Machine-learning estimates, not calculations

Crystal  Space group  Case  Method  Binding energy of the complex (energy released on pairing) for La_Hf (q = -1) + Fe_i (q = -2) -> (La_Hf–Fe_i) (q = -3) [eV]
monoclinic HfO2  P2_1/c  complex formed by an interstitial Fe atom and a La substitutional on Hf  estimated HSE06  0.06